Surrogate-model predictions

crystal & method & remark & work of separation W$_{sep}$ [J/m2] \\
\hline
GaP(110) with a HfSi(110) overlayer & ML-estimated r2SCAN+rVV10 & this method failed a lab check: work of separation & 1.7 \\
Fd-3m Si(110) on P21/m Bi2In4S9(100) & ML-estimated r2SCAN+rVV10 & - & 0.99 \\
trigonal Pr$_{2}$O$_{3}$(0001) with a ScVO$_{4}$(100) overlayer & ML-estimated r2SCAN+rVV10 & - & 1.34 \\
TiRu(111) with a VNi$_{3}$(112) overlayer & ML-estimated r2SCAN+rVV10 & - & 4.51 \\
GaP(100) with a BeO$_{2}$H$_{2}$(011) overlayer & ML-estimated r2SCAN+rVV10 & - & 0.54 \\
Pm-3m TlCl(100) on P-43m Cu3TaSe4(110) & ML-estimated r2SCAN+rVV10 & - & 0.52 \\
Hf(0001)/Ga$_{2}$O$_{3}$(100) (β-gallia structure) stack & ML-estimated r2SCAN+rVV10 & this method failed a lab check: a work of adhesion's change between two substrates & 2.16 \\
hexagonal GaN(0001)A with a Na$_{3}$Sb(0001) overlayer & ML-estimated r2SCAN+rVV10 & - & 1.27 \\
Pt(001)/CdF$_{2}$(110) (fluorite type) stack & ML-estimated r2SCAN+rVV10 & this method failed a lab check: a work of adhesion's change between two substrates & 1.07 \\
Fe$_{3}$O$_{4}$(100) with a LuMg(100) overlayer & ML-estimated r2SCAN+rVV10 & - & 3.43 \\
P6422 TaSi2(0001) on R-3m Sr3P2O8(0001) & ML-estimated r2SCAN+rVV10 & this method failed a lab check: work of separation & 0.78 \\
RbNdSe$_{2}$(10$\bar{1}$4) with a ZrCoBi(110) overlayer & ML-estimated r2SCAN+rVV10 & - & 0.95 \\
Cr$_{2}$AlC(0001) with a Ti(10$\bar{1}$1) overlayer & ML-estimated r2SCAN+rVV10 & - & 4.99 \\
LiOH(001) with a HfW$_{2}$(100) overlayer & ML-estimated r2SCAN+rVV10 & this method failed a lab check: work of separation & 1.21 \\
cubic La(100) with an Au(110) overlayer & ML-estimated r2SCAN+rVV10 & - & 3.49 \\
Ca$_{3}$SiO(001) with a NbTe$_{4}$(110) overlayer & ML-estimated r2SCAN+rVV10 & this method failed a lab check: work of separation & 1.48 \\